Machine-learning estimates, not calculations

ordered Hf0.5Zr0.5O2 (Pc, No. 7), P(Hf)–O(Zr) center, long-range-ordered alloy
functional: surrogate HSE06 hybrid DFT
complex binding energy for O(Zr)^{×} + P(Hf)^{•} ⇌ (O(Zr)–P(Hf))^{•} (positive if bound): 0.96 eV

polar orthorhombic hafnium oxide (Pca2_1, No. 29), Sn(Hf)–B(Hf) center
functional: ML-HSE06 hybrid DFT
complex binding energy for B(Hf)^{×} + Sn(Hf)^{×} ⇌ (B(Hf)–Sn(Hf))^{×} (positive if bound): 0.31 eV

wurtzite aluminum nitride, O(i)–Ca(Al) center
functional: surrogate HSE06 hybrid DFT
complex binding energy for EF = Ev + Eg/2 (positive if bound): 0.63 eV

wurtzite gallium nitride (P6_3mc, No. 186), Y(Ga)–Cd(Ga) center
functional: ML-estimated HSE06 hybrid DFT
complex binding energy for Cd(Ga)^{•} + Y(Ga)^{×} ⇌ (Cd(Ga)–Y(Ga))^{•} (positive if bound): 0.05 eV

monoclinic zirconia (P2_1/c, No. 14), Ta(Zr)–Nb(Zr) center
functional: ML-predicted HSE06 hybrid DFT
complex binding energy for Nb(Zr)^{•} + Ta(Zr)^{•} ⇌ (Nb(Zr)–Ta(Zr))^{••} (positive if bound): -0.1 eV

rhombohedral lanthanum aluminate (R-3c, No. 167), interstitial Ni diffusion, +3 charge state
functional: surrogate HSE06 hybrid DFT
migration barrier: 2.49 eV

zincblende gallium antimonide (F-43m, No. 216), Y(Ga)–S(Sb) center
functional: surrogate HSE06 hybrid DFT
remark: shallow levels aren't counted
(1+/1−) level relative to the valence band maximum: 0.67 eV

alpha-quartz silica (P3_221, No. 154), Te(O)–Ba(Si) center
functional: surrogate HSE06 hybrid DFT
remark: shallow levels aren't counted
(2+/1+) level relative to the valence band maximum: 1.38 eV

β-Si3N4 (P63/m), As on N's site next to a vacancy of N
functional: surrogate HSE06 hybrid DFT
complex binding energy for As(N)^{×} + V(N)^{•} ⇌ (As(N)–V(N))^{•} (positive if bound): 0.94 eV

diamond cubic silicon, Mn(i)–Cu(i) center
functional: ML-predicted HSE06 hybrid DFT
complex binding energy for neutral defects (positive if bound): 0.87 eV

cubic diamond (carbon), Sc(C)–N(C) center
functional: surrogate HSE06 hybrid DFT
remark: shallow levels aren't counted
(1−/2−) level relative to the valence band maximum: 5.15 eV

zinc-blende GaAs (F-43m), As on Ga's site next to Sr on Ga's site
functional: ML-predicted HSE06 hybrid DFT
remark: shallow levels aren't counted
(0/1−) level's depth below the conduction band minimum: 0.28 eV

wurtzite zinc oxide (P6_3mc, No. 186), Zn-vacancy-assisted migration of Zn-site Zr, neutral
functional: ML-estimated r2SCAN meta-GGA
migration barrier: 1.41 eV

rutile titanium dioxide (P4_2/mnm, No. 136), O-vacancy-assisted migration of O-site Cl, +1 charge state
functional: ML-estimated r2SCAN meta-GGA
migration barrier: 2.47 eV

4H-silicon carbide, Pt(C)–Ga(C) center
functional: ML-estimated HSE06 hybrid DFT
complex binding energy for Ga(C)^{•} + Pt(C)^{••} ⇌ (Ga(C)–Pt(C))^{•••} (positive if bound): 0.88 eV

theta-alumina, Cu(i)–Sc(Al) center
functional: ML-estimated HSE06 hybrid DFT
remark: shallow levels aren't counted
(1+/1−) level relative to the valence band maximum: 5.71 eV

periclase (magnesium oxide), V(Mg)–C(Mg) center
functional: ML-predicted HSE06 hybrid DFT
complex binding energy for C(Mg)^{••} + V(Mg)^{×} ⇌ (C(Mg)–V(Mg))^{••} (positive if bound): 1.44 eV

rhombohedral yttrium oxyfluoride (R-3m, No. 166), interstitial Ar diffusion, neutral
functional: surrogate HSE06 hybrid DFT
migration barrier: 1.24 eV

HfSiO4 (hafnium silicate) (I4_1/amd, No. 141), Sc(Hf)–Mn(Hf) center
functional: ML-HSE06 hybrid DFT
remark: shallow levels aren't counted
(1+/0) level relative to the valence band maximum: 0.56 eV

diamond-cubic germanium (Fd-3m, No. 227), Ge-vacancy-assisted migration of Ge-site Mn, -1 charge state
functional: ML-estimated r2SCAN meta-GGA
migration barrier: 1 eV

zircon-type ZrSiO4 (I4_1/amd, No. 141), O-vacancy-assisted migration of O-site Te, +2 charge state
functional: ML-estimated r2SCAN meta-GGA
migration barrier: 3.26 eV

Si2N2O (Cmc21), Fe migration by the interstitial mechanism, orthorhombic, charge +3
functional: estimated r2SCAN meta-GGA
migration barrier: 0.76 eV

ordered crystalline IGZO (P2/m, No. 10), interstitial Ca diffusion, +2 charge state
functional: estimated HSE06 hybrid DFT
migration barrier: 1.09 eV

zinc-blende GaP (F-43m), Cd on Ga's site next to Mo on Ga's site
functional: estimated HSE06 hybrid DFT
complex binding energy for Cd(Ga)′ + Mo(Ga)^{••} ⇌ (Cd(Ga)–Mo(Ga))^{•} (positive if bound): 0.71 eV